Output of a DFT surrogate for materials that may not exist (not simulated directly)

Ag3AlS3 in P2/m by ML-r²SCAN -> Frohlich constant for electrons 0.88
MgIr2Pt in Fm-3m, No. 225 by ML-r²SCAN -> C12 198 GPa
C10H20O6 in P2_1, No. 4, temperature: 300 K by ML-r²SCAN -> median speed of heat-carrying phonons 2.39 km s⁻¹
La2Pd2Ge in Immm, No. 71 by ML-r²SCAN -> reflectance (λ = 633 nm) 52.9 %
LaCa8Mg4 in I4/mmm, No. 139 by ML-r²SCAN -> C12 15 GPa
Li2DyIO6 in R3, No. 146 by ML-r²SCAN (remark: 4f levels left out) -> predicted lowest direct bandgap including spin-orbit interaction 3.72 eV
tantalum zirconium barium oxide glass (Ta0.47Zr0.32Ba0.21O2.025) by ML-r2SCAN with HSE06's shift (remark: a learned potential made the glass; this method failed a lab check) -> refractive index at 633 nm 2.034
Sc2CuSi9 in P4/mmm, No. 123 by ML-r²SCAN -> product of resistivity and mean free path 16.4 ×10⁻¹⁶ Ω m²